Estimates, from a fitted model

ML-estimated phonon thermal conductivity [W/m·K]
Ag₂As₅CsNa₆Se₁₂: 0.49
AgZnP [Pnma, no. 62]: 1.3
BaNaAs: 1.4
CsNiAs: 2.0
Ni₂BaSb₂: 2.4
NbPbSe2 [P-6m2]: 2.9
TaCoIr: 8
CuYbP: 5.0
Fe₂Tb₂Br: 4.1
Pt₂RbSe₃: 2.5
RuGe₀.₅Sb₂Te₀.₅: 2.0
Cu0.2Ag0.8GaTe2: 1.6
CrSnS3: 2.6
ordered CuHg₀.₅Zn₀.₅S₂: 1.9
SnBaAg₂Te₄: 0.37
Bi₂Cd₂Yb: 1.6
SiRhS: 20
Ca₄P₂Se: 2.1
Si₇SnAg₃: 4.2
AlCoFe2 [Fm-3m]: 23
PdFe₀.₄Pt₀.₆Sb: 1.3
Sm2Zr3Mn7Ni6Ge10: 5.3
SbCoNi: 4.1
OsMn2Bi2: 2.5